Surrogate-model predictions

formula, symmetry, case, method, remark, result
monoclinic HfO2, P21/c, vacancy of Hf next to interstitial N, ML-predicted HSE06, shallow levels aren't counted, trap level Et − Ev (2-/3-) 3.33 eV
diamond cubic Si, Fd-3m, O on Si's site next to interstitial Mn, estimated HSE06, shallow levels aren't counted, trap level Et − Ev (+/0) 0.89 eV
ZnGaInO4, P2/m, "tungsten atom occupying an indium lattice site neighboring a beryllium atom occupying an indium lattice site, long-range-ordered alloy", estimated HSE06, shallow levels aren't counted, trap level Et − Ev (2+/+) 2.45 eV
quartz (SiO2), P3221, phosphorus atom occupying a silicon lattice site neighboring a lithium atom occupying a silicon lattice site, ML-HSE06, shallow levels aren't counted, trap level Et − Ev (2+/+) 0.38 eV